Calculated results with some random noise added

- θ-Al2O3 [C2/m], Hf on Al's site next to interstitial H: approximate HSE06 (1-/2-) defect level below the bottom of the conduction band 0.1 eV
- Si, Ge-N pair (Ge_Si–N_i): approximate HSE06 binding energy E_b for Ge_Si^{0} + N_i^{0} ⇌ (Ge_Si-N_i)^{0} (positive means attraction) 0.11 eV
- baddeleyite-type HfO2, Lu-F pair (Lu_Hf–F_i): approximate HSE06 (remark: the host may rearrange around Lu_Hf–F_i(-1); Lu_Hf–F_i can rearrange into a lower defect; the host may rearrange around F_i(0); F_i can rearrange into a lower defect) binding energy E_b for Lu_Hf^{1-} + F_i^{0} ⇌ (Lu_Hf-F_i)^{1-} (positive means attraction) 1.1 eV